Estimated by a model fitted to DFT

| formula | case | functional | remark | result |
|---|---|---|---|---|
| monoclinic Ga2O3 | iron replacing a gallium atom paired with tantalum substituting for gallium | surrogate HSE06 | shallow levels aren't counted | ε(+2/+1) referenced to the valence band edge 2.85 eV |
| diamond-cubic Ge | Ag on Ge's site next to In on Ge's site | surrogate HSE06 | shallow levels aren't counted | thermodynamic charge transition level (-1/-2) from the valence band 0.5 eV |
| bixbyite Sc2O3 | Al substituting for Sc directly beside Cr at an interstitial site | surrogate HSE06 | shallow levels aren't counted | E(0/-1) − E_VBM 5.25 eV |
| crystalline InGaZnO4, with Ga and Zn ordered in rows | Si occupying one Zn site and the O_i defect on neighbouring sites | surrogate HSE06 | shallow levels aren't counted | thermodynamic charge transition level (+2/0) from the valence band 1.82 eV |
| rhombohedral LaAlO3 | In on La's site next to W on Al's site | ML-HSE06 | shallow levels aren't counted | thermodynamic charge transition level (-1/-2) from the valence band 5.23 eV |
| bixbyite Y2O3 | complex of Ge on the Y sublattice and a single Ni interstitial at nearest-neighbour separation | surrogate HSE06 | shallow levels aren't counted | +3/+2 thermodynamic level (from VBM) 1.68 eV |
| θ-Al2O3 | complex of C at an Al site and Ca replacing an Al atom | surrogate HSE06 | shallow levels aren't counted | thermodynamic +1/0 level above the valence band 0.92 eV |
| baddeleyite (ZrO2) | single C atom replacing O in the first coordination shell of W substituting for Zr | ML-HSE06 | shallow levels aren't counted | E(0/-1) − E_VBM 4 eV |